# Predictions of a model fitted to DFT for real and hypothetical materials

When amorphous Hf₀.₈Zr₀.₁₂Mg₀.₀₈O₁.₀₆N₀.₅₇ is calculated with ML-r²SCAN+rVV10 (remark: a learned potential made the glass), the density is 9.06 g/cm3.
When amorphous SiO₂–In₂O₃ (87.6 mol% SiO₂, 12.4 mol% In₂O₃) is calculated with ML-r²SCAN+rVV10 (remark: a learned potential made the glass), the density is 3.10 g/cm3.
When amorphous La77Al16Hf7 oxide is calculated with ML-r²SCAN+rVV10 (remark: a learned potential made the glass), the density is 6.12 g/cm3.
We ran ML-r²SCAN+rVV10 on amorphous Sb17Ti83 (remark: a learned potential made the glass) and found that its density is 5.08 g/cm3.
When amorphous Mg₆₃Y₁₇B₂₀ (at.%) is calculated with ML-r²SCAN (remark: a learned potential made the glass), the density is 2.58 g/cm3.
When amorphous Co₈₃Fe₉Zr₄B₄ (at.%) is calculated with ML-r²SCAN (remark: a learned potential made the glass), the density is 8.55 g/cm3.
When amorphous Ta₂₉Ga₇Ge₂₈Te₃₆ (at.%) is calculated with ML-r²SCAN+rVV10 (remark: a learned potential made the glass), the density is 8.09 g/cm3.
When amorphous Fe₅₀Ni₂₂Co₁₈P₁₀ (at.%) is calculated with ML-r²SCAN (remark: a learned potential made the glass), the density is 7.86 g/cm3.
When amorphous Zn60In16Sn13Fe11 oxide is calculated with ML-r²SCAN+rVV10 (remark: a learned potential made the glass), the density is 6.01 g/cm3.
When amorphous In59As30W11 oxide is calculated with ML-r²SCAN+rVV10 (remark: a learned potential made the glass), the density is 6.14 g/cm3.
We ran ML-r²SCAN on amorphous Ta₇₇Ni₁₄Ti₉ (at.%) (remark: a learned potential made the glass) and found that its density is 14.69 g/cm3.
When amorphous Pb45As41Al8Zn6 oxide is calculated with ML-r²SCAN+rVV10 (remark: a learned potential made the glass), the density is 6.35 g/cm3.
We ran ML-r²SCAN on amorphous Ta₆₆Co₁₉B₁₅ (at.%) (remark: a learned potential made the glass) and found that its density is 14.82 g/cm3.
When amorphous SrO–ZrO₂–B₂O₃ (65.3 mol% SrO, 29.5 mol% ZrO₂, 5.3 mol% B₂O₃) is calculated with ML-r²SCAN+rVV10 (remark: a learned potential made the glass), the density is 4.54 g/cm3.
When amorphous Se₄₁S₅₉ (at.%) is calculated with ML-r²SCAN+rVV10 (remark: a learned potential made the glass), the density is 2.94 g/cm3.
When amorphous Si60Mo26P10Ti4 is calculated with ML-r²SCAN (remark: a learned potential made the glass), the density is 5.41 g/cm3.
When amorphous Ge₅₄Sb₂₂Te₁₉Se₅ (at.%) is calculated with ML-r²SCAN+rVV10 (remark: a learned potential made the glass), the density is 5.55 g/cm3.
We ran ML-r²SCAN+rVV10 on amorphous Si₄₆Sb₁₆Te₉Se₂₉ (at.%) (remark: a learned potential made the glass) and found that its density is 3.95 g/cm3.
When amorphous Nb₂₂Sb₄₀Se₂₅S₁₃ (at.%) is calculated with ML-r²SCAN+rVV10 (remark: a learned potential made the glass), the density is 5.53 g/cm3.
We ran ML-r²SCAN+rVV10 on amorphous SiO₂–La₂O₃ (95.3 mol% SiO₂, 4.7 mol% La₂O₃) (remark: a learned potential made the glass) and found that its density is 2.62 g/cm3.
We ran ML-r²SCAN+rVV10 on amorphous Al₂O₃–TiO₂–ZrO₂ (48.1 mol% Al₂O₃, 31.1 mol% TiO₂, 20.7 mol% ZrO₂) (remark: a learned potential made the glass) and found that its density is 3.76 g/cm3.
When amorphous TeO₂–SiO₂–HfO₂–Nb₂O₅ (66 mol% TeO₂, 14.9 mol% SiO₂, 12.8 mol% HfO₂, 6.4 mol% Nb₂O₅) is calculated with ML-r²SCAN+rVV10 (remark: a learned potential made the glass), the density is 5.37 g/cm3.
When amorphous W41Ni24P35 is calculated with ML-r²SCAN (remark: a learned potential made the glass), the density is 12.16 g/cm3.
When amorphous Fe70In20B10 is calculated with ML-r²SCAN (remark: a learned potential made the glass), the density is 7.65 g/cm3.
We ran ML-r²SCAN+rVV10 on amorphous Ba84Sr10Co6 oxynitride with 6% N (remark: a learned potential made the glass) and found that its density is 5.43 g/cm3.
We ran ML-r²SCAN+rVV10 on amorphous La₂O₃–Ta₂O₅–Al₂O₃ (76 mol% La₂O₃, 18 mol% Ta₂O₅, 6 mol% Al₂O₃) (remark: a learned potential made the glass) and found that its density is 6.56 g/cm3.
When amorphous Ag12Se55Te33 is calculated with ML-r²SCAN+rVV10 (remark: a learned potential made the glass), the density is 5.58 g/cm3.
When amorphous HfO₂–Al₂O₃–TiO₂ (59 mol% HfO₂, 28.2 mol% Al₂O₃, 12.8 mol% TiO₂) is calculated with ML-r²SCAN+rVV10 (remark: a learned potential made the glass), the density is 6.64 g/cm3.
When amorphous Ti₀.₅₈La₀.₄₂O₀.₉₃N₀.₅₇ is calculated with ML-r²SCAN+rVV10 (remark: a learned potential made the glass), the density is 5.21 g/cm3.
We ran ML-r²SCAN+rVV10 on amorphous La44Al39Zr17 oxide (remark: a learned potential made the glass) and found that its density is 5.13 g/cm3.
When amorphous ZrO₂–TiO₂–Ta₂O₅ (57.9 mol% ZrO₂, 40.6 mol% TiO₂, 1.5 mol% Ta₂O₅) is calculated with ML-r²SCAN+rVV10 (remark: a learned potential made the glass), the density is 5.03 g/cm3.
We ran ML-r²SCAN+rVV10 on amorphous Ga₂₇Ge₁₃Se₆₀ (at.%) (remark: a learned potential made the glass) and found that its density is 4.65 g/cm3.